| crystal | symmetry | theory | result |
|---|---|---|---|
| La3Fe5O12 | Ia-3d | ML-r²SCAN shifted to the HSE06 gap | Vd 18.0 |
| YCa2Si | Cmcm | ML-DFT (r2SCAN) | interband contribution to ε2 at 0.5 eV 23.5 |
| CsKAgCl3 | I4/mmm | ML-r²SCAN+rVV10 shifted to the HSE06 gap | direct absorption edge (α = 10 μm⁻¹) 5.59 eV |
| WMoN | P4/nmm | ML-DFT (r2SCAN) | cohesive energy 6.42 eV per atom |